Estimates for ideal, clean interfaces

Within ML-predicted r2SCAN+rVV10, L10 MnPt(101) deposited on grossite CaAl$_{4}$O$_{7}$(100) (remark: this method failed a lab check: work of separation) is found to have a W$_{sep}$ of 0.92 J/m^2.
Within ML-predicted r2SCAN+rVV10, tetragonal Hf$_{2}$Si(211) deposited on fcc Pd(100) is found to have a W$_{sep}$ of 5.21 J/m^2.
Within ML-predicted r2SCAN+rVV10, cubic SrTl(110) deposited on tetragonal CdSnP$_{2}$(110) (remark: this method failed a lab check: work of separation) is found to have a W$_{sep}$ of 1.53 J/m^2.
tetragonal CoSn$_{2}$(100) deposited on monoclinic LaNbO$_{4}$(110) was studied in ML-predicted r2SCAN+rVV10 (remark: this method failed a lab check: work of separation), where its W$_{sep}$ equals 0.67 J/m^2.